Ca2ScNbO6 (P21), calcium vacancy (V_Ca) diffusion, ion charge: 2, path: the easiest | ML-r2SCAN on a learned potential's paths | migration barrier 2.26 eV
Sr3SmIrO6 (R-3c), oxygen vacancy (V_O) diffusion, ion charge: -2, path: the easiest | ML-HSE06 on a learned potential's paths | migration barrier 1.08 eV
Li2MgSiS4 (Pmn21), diffusion of interstitial lithium, ion charge: 1, path: the easiest | ML-r2SCAN on a learned potential's paths | migration barrier 0.37 eV
TeO (P212121), O migration by the vacancy mechanism, charge: -2, path: the easiest | ML-HSE06 on a learned potential's paths | migration barrier 0.50 eV